# Learned estimates of DFT results (not calculations)

| compound | symmetry | case | method | remark | result |
|---|---|---|---|---|---|
| FeSe2(101) deposited on LiZnP(110) | - | - | ML-r²SCAN+rVV10 with HSE06 band edges | - | valence offset (film less substrate) -0.27 eV |
| a-Si0.53La0.47O1.465N0.2 | - | - | ML-r²SCAN+rVV10 | a learned potential made the glass | Young's modulus 83 GPa |
| orthorhombic La3InO6 | Cmc2_1, #36 | substitutional tin on the indium site (Sn_In), in the growth limit that most favours this defect | ML-r²SCAN with HSE06 band edges | further charges may be stable | formation energy with Fermi level in mid gap -0.39 eV |
| monoclinic Bi2In3ZrTe6 | C2/m, #12 | - | ML-r²SCAN+rVV10 | - | estimated band gap 0.00 eV |
| monoclinic AgV(SO4)2 | C2/m, #12 | (11-1) surface, from the bulk band edges | ML-r²SCAN+U | - | ionization energy 7.13 eV |
| monoclinic Bi3Te5 | P2_1/c, #14 | (30-1) surface | ML-DFT-r2SCAN | - | ionization energy 4.98 eV |
| triclinic Rb2Pb4O7 | P-1, #2 | (010) surface | ML-DFT-r2SCAN | - | ionization energy 4.48 eV |
| hexagonal ZrNbCN | P6_3mc, #186 | - | ML-DFT (LDA) | - | estimated band gap 0.00 eV |
| CuTe(001)/AlN(11-20) stack, lattice match 3 | - | - | ML-r²SCAN+rVV10 with HSE06 band edges | this method failed a lab check | electron barrier 3.77 eV |
| β-Ga2O3/β-Al0.75In0.5Ga0.75O3 on β-Al0.5Ga1.5O3(−201) | - | - | an ML model of a dielectric-dependent hybrid + SOC | this method failed a lab check | hole barrier from the first layer into the second -0.34 eV |
| P63/m LaBr3(10-11) on R-3m GaGeTe(0001), fit 2 | - | - | ML-r²SCAN+rVV10 | this method failed a lab check | work of separation 0.14 J/m² |
| Ca-doped Al at 500 K | - | - | ML-DFT-r2SCAN | - | free energy of segregation to grain boundaries -1.11 eV |
| Hf2Si on β-Ga2O3(100) | - | - | ML-r²SCAN with HSE06 band edges | this method failed a lab check | electron barrier 0.07 eV |
| orthorhombic CdSiSe3 | Pnma, #62 | - | ML-DFT-HSE06 | - | estimated band gap 2.14 eV |
| P21/m V2O5(001) on Pm-3m SrTiO3(110), fit 2 | - | - | ML-r²SCAN+rVV10 with HSE06 band edges | - | valence offset (film less substrate) -2.01 eV |
| Zn(0001) contact to ZrS3 monolayer | - | - | ML-r²SCAN+rVV10 | - | unrelaxed work of separation 0.42 J/m² |
| amorphous 81SiO2–19HfO2 (mol%) | - | - | ML-DFT-r2SCAN | a learned potential made the glass | static dielectric constant 5.23 |
| interface of In0.25Al0.625Ga0.125Sb with Hg0.3125Zn0.6875S0.5Se0.5, pseudomorphic on Hg0.375Zn0.625Se(001) | - | - | ML-HSE06 + SOC | this method failed a lab check | hole barrier from the first layer into the second 1.48 eV |
| tetragonal SrS3 | P-42_1m, #113 | substitutional nitrogen on the sulfur site (N_S) | ML-DD-RSH-CAM | further charges may be stable | transition level above valence band (+1/0) 0.85 eV |
| face-centered cubic Al | - | V as a dilute alloying solute | ML-DFT-r2SCAN | - | heat of solution from its element -0.74 eV |
| monoclinic Zn3Ga8Ag8Au5 | C2/m, #12 | (001) surface | ML-DFT-r2SCAN | - | work function 4.44 eV |
| amorphous Si63Mo19Hf13B5 oxide | - | - | ML-r²SCAN+rVV10 | a learned potential made the glass | Young's modulus 59 GPa |
| interface between IrGe and ZnO(000-1) | - | - | ML-DFT-r2SCAN | - | interface energy 1.35 J/m² |
| PbSn0.25Ti0.75O3/LaAl0.25Sc0.75O3 on BiScO3(001) | - | - | an ML model of a dielectric-dependent hybrid + SOC | this method failed a lab check | electron barrier from the first layer into the second 2.80 eV |